A fitted model's guesses (not first-principles results):

| Formula | Space group | Method | Remark | Result |
|---|---|---|---|---|
| GaP/AlxGa1−xP (x = 0.9375) interface, (110) orientation, at the in-plane lattice constant of GaAs | - | ML-HSE06 with spin–orbit coupling | this method failed a lab check | VBO (GaP relative to Al0.9375Ga0.0625P) 0.55 eV |
| amorphous Zr59Sn29Zn12 oxide | - | ML-r2SCAN+rVV10 | a learned potential made the glass | ρ 5.82 g/cm3 |
| LaRuSb2 | P4/nmm | ML-r2SCAN, quasi-harmonic to first order | - | mean linear thermal expansion coefficient at 300 K from r2SCAN 11.9 ppm/°C |
| PbTiO3 (100) [P4mm] covered by Al2TiO5 (010) [Cmcm] | - | ML-r2SCAN+rVV10 with HSE06 band edges | - | VBO (Al2TiO5 relative to PbTiO3) -1.62 eV |